Estimated by a model fitted to DFT

ML-r2SCAN predicts that interstitial Ge (Geᵢ) diffusion in bulk 2H-S₂W (+2 charge state) has a migration barrier of 1.3 eV. ML-estimated HSE06 predicts that Y on Ca's site next to interstitial vanadium (V, which isn't a vacancy) in CaF2 (space group Fm-3m) has a binding energy for Fermi level in the middle of the gap (positive means attraction) of -0.94 eV. surrogate HSE06 gives a complex of a Be-for-W substitution and a Fe-for-W substitution in 2H-Se₂W a binding energy for Be_W³⁻ + Fe_W⁰ -> (Be_W-Fe_W)³⁻ (positive means attraction) of 0.05 eV. ML-estimated HSE06 gives a complex of a Ge-for-Al substitution and a Re-for-Al substitution in 2H-AlN (remark: shallow levels aren't counted) a (+/0) charge transition level above the VBM of 3.99 eV. ML-estimated HSE06 gives a complex of a Mn-for-In substitution and an interstitial Li atom in ZB InP (remark: shallow levels aren't counted) a (+/0) charge transition level above the VBM of 0.19 eV. surrogate HSE06 predicts that a complex of a La-for-Zn substitution and an interstitial Cr atom in wurtzite OZn (remark: shallow levels aren't counted) has a (4+/3+) charge transition level below the CBM of 2.39 eV. ML-estimated HSE06 gives a complex of an Al-for-Si substitution and an interstitial Cr atom in beta-N₄Si₃ a binding energy for Al_Si⁰ + Crᵢ²⁺ -> (Al_Si-Crᵢ)²⁺ (positive means attraction) of 1.68 eV. surrogate r2SCAN predicts that In migration by the interstitial mechanism in SiC (space group F-43m) (3C, charge +1) has a migration barrier of 2.43 eV. surrogate HSE06 gives interstitial Cr next to interstitial Fe in hexagonal La2O3 (space group P-3m1) a binding energy for Crᵢ²⁻ + Feᵢ⁰ -> (Crᵢ-Feᵢ)²⁻ (positive means attraction) of 0.64 eV. ML-predicted HSE06 gives a complex of substitutional P and an interstitial Li atom in diamond-cubic Ge (space group Fd-3m) a binding energy for Fermi level in the middle of the gap (positive means attraction) of -0.38 eV. ML-HSE06 predicts that Ta on Al's site next to interstitial Cu in alpha-Al2O3 (space group R-3c) has a binding energy for Ta_Al⁰ + Cuᵢ⁻ -> (Ta_Al-Cuᵢ)⁻ (positive means attraction) of 2.12 eV. ML-HSE06 gives a complex of substitutional Be and an interstitial Ni atom in diamond (C) (remark: shallow levels aren't counted) a (+/0) charge transition level above the VBM of 0.89 eV. surrogate HSE06 predicts that a complex of a La-for-In substitution and an interstitial H atom in bixbyite In₂O₃ (space group Ia-3) has a binding energy for Fermi level at the host's own trapped hole's level (positive means attraction) of -0.06 eV. surrogate HSE06 gives a complex of a Be-for-Ti substitution and an interstitial Co atom in anatase O₂Ti a binding energy for Be_Ti²⁻ + Coᵢ²⁺ -> (Be_Ti-Coᵢ)⁰ (positive means attraction) of 1.21 eV. estimated HSE06 predicts that Be on Hf's site next to Ta on Hf's site in monoclinic HfO2 (space group P21/c) (remark: shallow levels aren't counted) has a (+/−) charge transition level above the VBM of 1.18 eV. ML-HSE06 predicts that a complex of a missing B atom and an interstitial Li atom in h-BN (remark: shallow levels aren't counted) has a (0/−) charge transition level above the VBM of 1.45 eV. ML-estimated HSE06 gives a complex of a Zr-for-Ga substitution and a missing In atom in monoclinic GaInO₄Zn (space group P2/m) (ordered alloy structure) a binding energy for Zr_Ga⁺ + v_In⁰ -> (Zr_Ga-v_In)⁺ (positive means attraction) of 0.21 eV. ML-predicted HSE06 predicts that a complex of an interstitial Co atom and an interstitial Cu atom in ceria (CeO₂) (space group Fm-3m) (remark: shallow levels aren't counted) has a (4+/3+) charge transition level below the CBM of 1.99 eV. ML-predicted HSE06 predicts that a complex of an I-for-Te substitution and a Zr-for-Cd substitution in sphalerite-type CdTe (remark: shallow levels aren't counted) has a (3+/+) charge transition level above the VBM of 0.92 eV. surrogate HSE06 gives Hf on Y's site next to Sr on Y's site in cubic Y2O3 (space group Ia-3) a binding energy for Hf_Y⁰ + Sr_Y⁻ -> (Hf_Y-Sr_Y)⁻ (positive means attraction) of 0.17 eV. surrogate HSE06 predicts that a complex of an As-for-Ga substitution and the O self-interstitial in beta-Ga₂O₃ (remark: shallow levels aren't counted) has a (2+/0) charge transition level above the VBM of 2.07 eV. surrogate HSE06 gives Zr on Ga's site next to interstitial N in wurtzite GaN (space group P63mc) a binding energy for Zr_Ga⁺ + Nᵢ⁺ -> (Zr_Ga-Nᵢ)²⁺ (positive means attraction) of -0.47 eV. ML-estimated r2SCAN predicts that Co migration by the interstitial mechanism in MgO (space group Fm-3m) (rock-salt, charge +2) has a migration barrier of 0.57 eV. ML-estimated HSE06 gives C on Zr's site next to Fe on Zr's site in monoclinic ZrO2 (space group P21/c) (remark: shallow levels aren't counted) a (4−/6−) charge transition level above the VBM of 5.15 eV.